formula & functional & remark & valence band offset (Zn$_{0.25}$Cd$_{0.75}$Se relative to In$_{0.5625}$Al$_{0.4375}$P) [eV] \\
\hline
junction between Zn$_{0.25}$Cd$_{0.75}$Se and In$_{0.5625}$Al$_{0.4375}$P grown on AlAs$_{0.6875}$P$_{0.3125}$(001) & ML-HSE06 + spin-orbit coupling & this method failed a lab check & 0.01 \\